# Approximate values from a learned model for real and hypothetical materials (not first-principles results)

LaAuSe (P4/nmm) / ML-r2SCAN+rVV10 / highest phonon frequency ω_max 178 cm-1
6H-perovskite Ba3YRu2O9 / ML-DFT-r2SCAN / highest phonon frequency ω_max 791 cm-1
TlCrZrSe4 (C2/m) / ML-DFT-r2SCAN / highest phonon frequency ω_max 274 cm-1
W4Ta23 (P6_3/mmc) / ML-DFT-r2SCAN / highest phonon frequency ω_max 225 cm-1
AcSnSbO6 (P1) / ML-DFT-r2SCAN / highest phonon frequency ω_max 709 cm-1
Sr3TiCoSb7 (F-43m) / ML-DFT-r2SCAN / highest phonon frequency ω_max 240 cm-1
Zr6Se (P-31m) / ML-DFT-r2SCAN / highest phonon frequency ω_max 232 cm-1
Li3BaMnN3 (R-3) / ML-DFT-r2SCAN / highest phonon frequency ω_max 790 cm-1
Mg2Ti3O8 (P6_3mc) / ML-r2SCAN+U / highest phonon frequency ω_max 776 cm-1
GeNb2O7 (C2/m) / ML-DFT-r2SCAN / highest phonon frequency ω_max 992 cm-1
BaCaS2 (P4/nmm) / ML-r2SCAN+rVV10 / highest phonon frequency ω_max 331 cm-1
SrNiCoF6 (P-31c) / ML-r2SCAN+U / highest phonon frequency ω_max 496 cm-1
FrSb(AsO4)2 (P-3) / ML-DFT-r2SCAN / highest phonon frequency ω_max 976 cm-1
ZrW7 (Im-3m) / ML-DFT-r2SCAN / highest phonon frequency ω_max 259 cm-1
Ag2Zn2O3 (P4_32_12) / ML-DFT-r2SCAN / highest phonon frequency ω_max 602 cm-1
Be4WO7 (P-1) / ML-DFT-r2SCAN / highest phonon frequency ω_max 1093 cm-1